# Surrogate-model predictions for real and hypothetical materials (not calculations)

ML-HSE06 with spin–orbit coupling run on Si₀.₄₆₈₇₅Ge₀.₄₃₇₅Sn₀.₀₉₃₇₅/Si₀.₂₁₈₇₅Ge₀.₇₈₁₂₅ interface on AlP(001) (remark: this method failed a lab check) finished: band offset CBM(Si₀.₂₁₈₇₅Ge₀.₇₈₁₂₅) − CBM(Si₀.₄₆₈₇₅Ge₀.₄₃₇₅Sn₀.₀₉₃₇₅) = 0.18 eV
ML-DFT (r2SCAN) run on Mg3PtGe [C2/m] finished: E_form = -0.48 eV atom⁻¹
ML-r2SCAN+U run on Mo₉As₆O₃₁ [P4₂/mnm] finished: modulus of rigidity (G) = 55 GPa
ML-r2SCAN+rVV10 run on SrB2S4 [R-3] finished: estimated energy gap = 3.16 eV
ML-r2SCAN+rVV10 run on CaAl2Ge2 [P-3m1], (20-21) surface finished: γ_surf = 0.95 J/m²
ML-r2SCAN+rVV10 run on Sr4PBr5 [C2/m] finished: hole effective mass mp* = 1.39 mₑ
ML-DFT (r2SCAN) run on Nb–Co–Ta metallic glass (58 at.% Nb, 35 at.% Co and 7 at.% Ta) (remark: a learned potential made the glass) finished: material density = 9.27 g/cm³
ML-r2SCANh run on Sr₆Nb₃GaB₂O₁₈ [P2] finished: static relative permittivity = 26.6
ML-r2SCAN+rVV10 run on Tl(0001) on Al2O3(0001) (corundum structure) (remark: this method failed a lab check) finished: work of separation (WoS) = 0.66 J/m²
ML-r2SCAN+U run on La4GaV3N12 [Fdd2] finished: K0 = 125 GPa
ML-DFT (r2SCAN) run on Zn₂In₄Co₉Si₈Rh [Pm3̄m], neutral Si vacancy defect (Vac_Si), Si-rich finished: E_f = 1.43 eV
ML-r2SCAN+U run on (101̄) Na₂Er₂B₂SeO₁₀ surface [P2₁/c], from the bulk band edges (remark: 4f levels left out) finished: ionization energy = 6.60 eV
ML-r2SCAN+rVV10 with HSE06 band edges run on Td-MoTe₂/single-layer tin monoxide contact (remark: this method failed a lab check) finished: electron barrier height = 2.51 eV
ML-DFT (r2SCAN) run on Hf₂TiTc [Fm3̄m] finished: resistivity ρ at 300 K = 42.9 μΩ-cm
ML-DFT (r2SCAN) run on a-As–S (11 at.% As and 89 at.% S) (remark: a learned potential made the glass) finished: static relative permittivity εr = 5.30
ML-r2SCAN+U run on Mn₄NiPb₇O₁₅ [P6₃mc] finished: hole effective mass mp* = 6.4 mₑ
ML-r2SCAN+rVV10 with HSE06 band edges run on Co(0001) on GaN(10−10) (wurtzite structure) finished: electron barrier height = 1.33 eV
ML-RPBE run on Ni3S8 [R-3], (10-11) surface finished: hydrogen adsorption energy calculated with the RPBE functional = -0.07 eV
ML-r2SCAN+rVV10 run on (102̄) AcSiSe₃ surface [P2₁/c] finished: γ_surf = 0.52 J/m²
ML-DFT (r2SCAN) run on Sc₆AuGa [P4/mmm] finished: E_form = -0.38 eV atom⁻¹
ML-DFT (r2SCAN) run on Cu₈Zn [I4/mmm], Cu and Zn on each other's sites, charge: 0 finished: formation energy of a pair of neighbouring anti-site defects = 0.02 eV
an ML model of the study of a defect (r2SCAN, against HSE06's band edges) run on Ca₃SnO [Pm3̄m], Ga-on-Ca substitution (Ga_Ca) (remark: further charges may be stable) finished: ΔHf of the defect at EF = E_VBM + Eg/2 in its most favorable growth limit = 1.77 eV
ML-r2SCAN+U run on Zr7SnMo8O32 [I-4], at 300 K finished: isotopically pure lattice thermal conductivity = 5.3 W/mK
ML-hybrid DFT (HSE06) run on TiV(PO4)3 [R3c] finished: estimated energy gap = 2.70 eV